Calculated results with some random noise added

[approximate r2SCAN] ZnSe in F-43m, interstitial carbon diffusion, zinc-blende, charge +2: migration enthalpy (in all three dimensions) = 0.44 eV